Machine-learning estimates for materials that may not exist (not calculations).

compound  symmetry  system  theory  remark  result
RbCu2TaTe4  Ama2, orthorhombic  -  ML-DFT-r2SCAN  -  static dielectric constant κ 9.7
La6Co4Ni2Sb3As3  R3m, rhombohedral  -  ML-DFT-HSE06  -  predicted band gap 0.00 eV
Ga2Ta18Hg3Cd  P4mm, tetragonal  (001) slab  ML-RPBE  -  RPBE ΔE_ads(*H) 0.19 eV
In0.75Ga0.25As/In0.1875Al0.6875Ga0.125As on GaAs(001)  -  -  ML-HSE06 with spin–orbit coupling  this method failed a lab check  VBO (first layer relative to the second layer) 0.55 eV